amorphous Ge<sub>0.53</sub>Te<sub>0.3</sub>Se<sub>0.17</sub>; ML-r2SCAN+rVV10 (remark: a learned potential made the glass); E-modulus: 32.3 GPa
amorphous Sb81Al12Sr7 oxynitride with 13% N; ML-r2SCAN (remark: a learned potential made the glass); energy of formation per atom: -1.76 eV per atom
AlICl$_6$ (space group No. 4), O replacing Cl; ML-DD-RSH-CAM (remark: further charges may be stable); acceptor level (0/−1) above E<sub>v</sub>: 2.81 eV
Bi<sub>4</sub>Ga<sub>2</sub>O<sub>9</sub> (space group P2<sub>1</sub>/c); ML-r2SCAN (remark: without LO-TO splitting); maximum zone-center phonon frequency (no LO-TO splitting): 731 cm^-1